Formula	Space group	System	Theory	Remark	Result
Er3Ti4Ga5Ni2Sn	P4/m	-	ML-r2SCAN	4f levels left out	estimated band gap 0.00 eV
Ti5PbC4	P63/mmc	(0001) surface	ML-r2SCAN	-	work function 4.73 eV
Nb3In2Ge6Pd3	R3m	(11-23) surface	ML-r2SCAN	-	surface energy 1.12 J/m²
VPd2 on Ga2AsP(001)	-	-	ML-r2SCAN	-	interface energy 0.30 J/m²
Ni4B3	C2/c	B and Ni on each other's sites, charge: 0	ML-r2SCAN	-	energy to exchange two nearby atoms 2.42 eV
amorphous Ge40Sb10Te50	-	-	ML-HSE06	a learned potential made the glass	estimated gap without tail states 1.20 eV
Hf₅Sn₃ on top of c-BN(001)	-	-	ML-r2SCAN	-	interface energy 2.83 J/m²
glassy Mg₀.₅₉Ga₀.₄₁O₁.₂₀₅	-	-	ML-r2SCAN	a learned potential made the glass	static dielectric constant 10.7
CdO(100) on LaYO₃(100)	-	-	ML-r²SCAN+rVV10	this method failed a lab check	work of separation 1.18 J/m²
Na₂PbS₃	C2/m, No. 12	(101̄)-oriented surface	ML-r2SCAN	-	surface energy 0.30 J/m²
Sc₂IrAuC	P4/mmm, No. 123	-	ML-r2SCAN	-	resistivity at 300 K 18.2 μΩ cm
KPrP₄O₁₂	P6̄, No. 174	-	ML-r2SCAN	-	mean electron effective mass 0.57 electron masses